Machine-learning estimates, not calculations

compound, space group, system, functional, remark, result
silicon (Si), -, pair made of an interstitial vanadium atom and an interstitial Cr atom, estimated HSE, -, complex binding energy (positive if bound) for (Cr_i–vanadium_i)^2+ formed from Cr_i^1+ + vanadium_i^1+ 0.33 eV
litharge-type SnO, -, substitutional potassium on the tin sublattice beside substitutional aluminum on the tin sublattice, estimated HSE06, -, binding energy (positive if they attract) (Fermi level at the valence band's top) 0.54 eV
monoclinic HfO2, -, tin on the hafnium site beside a N_O substitution, ML-estimated HSE06, shallow levels aren't counted, transition level for +3/+2 relative to the VBM 1.4 eV
"crystalline InGaZnO4, with Ga and Zn ordered in rows", -, nearest-neighbor pair of a vacancy on the In site and a Sb_Zn substitution, ML-estimated HSE06, shallow levels aren't counted, energy of the +2/+1 transition above the valence band top 0.39 eV
cubic GaP, -, S on the P sublattice with a single Al atom replacing Ga as its nearest neighbour, ML-HSE06, -, "complex binding energy, Al_Ga(0) + S_P(+1) → Al_Ga–S_P(+1) 0.07 eV"
rutile TiO2, P42/mnm, one B atom in place of a host Ti atom adjacent to the N interstitial, ML-estimated HSE06, shallow levels aren't counted, transition level below conduction band (+1/0) 1.6 eV
4H-SiC, -, Be on Si's site next to Se on C's site, ML-estimated HSE06, -, "energy lowering upon pairing, Be_Si(-1) + Se_C(+2) → Be_Si–Se_C(+1) 2.25 eV"
zincite (ZnO), -, N_O-Ti_Zn pair, ML-predicted HSE06, -, charge-conserving binding energy for N_O(-1) + Ti_Zn(+2) → N_O–Ti_Zn(+1) 1.71 eV
"hafnon, HfSiO4", -, first-neighbour pair formed by a single Zr atom replacing Hf and a single Mg atom replacing Si, ML-HSE06, -, binding energy of the complex formed via Mg_Si(-1) + Zr_Hf(0) → Mg_Si–Zr_Hf(-1) 0.21 eV
zinc-blende ZnSe, -, Nb substituting for Zn next to substitutional Sc on the Zn sublattice, ML-predicted HSE06, -, "energy lowering upon pairing, Nb_Zn(+1) + Sc_Zn(+1) → Nb_Zn–Sc_Zn(+2) -0.21 eV"
Cu2O, Pn-3m, "interstitial Zn diffusion, cuprite, charge +2", ML-predicted HSE06, -, migration barrier 0.23 eV
α-Al2O3, R-3c, extra O atom between lattice sites immediately neighbouring a single Cu atom replacing Al, surrogate HSE06, shallow levels aren't counted, charge transition level (+2/+1) below the conduction band minimum 7.81 eV
HfZrO4, Pc, "interstitial F atom adjacent to La substituting for Zr, an ordered alloy", surrogate HSE06, shallow levels aren't counted, +1/0 level relative to the VBM 0.59 eV
rock-salt MgO, -, Cu_i interstitial beside a Fe_Mg substitution, ML-estimated HSE06, -, binding energy (attraction positive) for Fe_Mg(+1) + Cu_i(+1) → Fe_Mg–Cu_i(+2) -0.12 eV
monoclinic ZrO2, P21/c, single S atom replacing O immediately neighbouring the Re-on-Zr substitution, ML-HSE06, shallow levels aren't counted, ε(-1/-2) − E_V 4.68 eV
2H-AlN, -, Ga_N-Si_Al pair, estimated HSE06, -, binding energy of the pair in charge state -1 2.03 eV